Task: estimate the ML-r²SCAN result for ZrTa3N4 (space group Pm-3m).
Answer: reflectivity at the dip 57.6 %

Task: estimate the ML-r²SCAN result for Y15In7Ni20Pt6 (space group P63/mmc).
Answer: average interband dielectric loss factor ε″ over the 800–2500 nm band 44.1

Task: estimate the ML-r²SCAN result for SrCaMgGa (space group F-43m).
Answer: speed of sound (transverse waves) 2.51 km s⁻¹

Task: estimate the ML-r²SCAN result for Ti2Ir2Ru2GeSi (space group Pbcm).
Answer: single-crystal elastic constant C13 190 GPa

Q: What does ML-r²SCAN+U give for the (010) surface of NiMoO4 (space group P2/c)?
A: The E − E_VBM of occupied surface states is 0.117 eV.

Q: What does ML-r²SCAN+rVV10 give for SrLa3Sn2As5 (space group P4/mmm)?
A: The single-crystal elastic constant C33 is 111 GPa.

Q: What does ML-r²SCAN+rVV10 give for Sc3NTe3 (space group P2_1/m)?
A: The vib. free energy (600 K) is -148 meV atom⁻¹.

Task: estimate the ML-r²SCAN result for Hf2TiPd4Sb4 (space group P-1).
Answer: D_calc 9.4 g cm⁻³

Task: estimate the ML-r²SCAN+rVV10 result for BaAs3 (space group C2/m).
Answer: absorptive part of the interband relative permittivity at 3 eV 11.6

Task: estimate the ML-r²SCAN+rVV10 result for ThH2-type Pt2Si (100) with a Sn (100) overlayer (remark: this method failed a lab check).
Answer: W_ad (capped at 2γ_metal) 1.19 J/m²

Task: estimate the ML-r²SCAN shifted to the HSE06 gap result for K2Cu4Sc4S9 (space group P-1).
Answer: index of refraction along c at a wavelength of 589 nm 2.91

Task: estimate the ML-r²SCAN+rVV10 result for NaLi2Sb (space group Fm-3m).
Answer: predicted dE_g/d ln V -0.37 eV

Task: estimate the ML-GW (G0W0@HSE06) result for MgCu6Ag4F17 (space group Pm).
Answer: predicted E_g (with SOC) 2.44 eV

Task: estimate the ML-r²SCAN result for TaLa2N2 (space group Immm).
Answer: average interband dielectric loss factor ε″ over the 800–2500 nm band 19.3

Q: What does ML-r²SCAN+rVV10 give for WSi2 (110) on a hexagonal Co (10-10) substrate?
A: The work function difference (WSi2 minus Co) is -0.51 eV.

Q: What does ML-r²SCAN+rVV10 and r²SCAN give for Ba2ZnTeSe5 (space group Cmc2_1)?
A: The Fröhlich electron-phonon coupling parameter for holes is 1.80.

Q: What does ML-r²SCAN give for SrTb2Te4 (space group Pnma)?
A: The electron Fröhlich coupling constant is 1.29.

Q: What does ML-r²SCAN shifted to the HSE06 gap give for Ba8OsRu3W2O24 (space group P-1)?
A: The direct-transition absorption onset at α = 10 × 10⁴ cm⁻¹ is 2.11 eV.

Q: What does ML-r²SCAN with HSE06's shift give for amorphous Sb91Hf9 oxide (remark: a learned potential made the glass; this method failed a lab check)?
A: The index of refraction at 633 nm is 2.047.

Q: What does ML-r²SCAN give for Sr6SnIr2O12 (space group Pmmm)?
A: The zero-point vibrational energy (ZPVE) is 52.9 meV atom⁻¹.

Task: estimate the ML-r²SCAN result for NaLiSnF6 (space group P312).
Answer: energy offset of the second conduction band from the first 3.73 eV

Task: estimate the ML-r²SCAN with spin–orbit coupling result for LiSbTe2 (space group R-3m).
Answer: α (VB spin splitting) 0.0000 eV Å

Q: What does ML-r²SCAN give for LiCuBe6Al (space group P-6)?
A: The cohesive energy (E_coh) is 3.60 eV per atom.

Task: estimate the ML-r²SCAN+rVV10 result for TaMoN (001) on a CoSi (110) substrate.
Answer: work function difference (TaMoN minus CoSi) -2.41 eV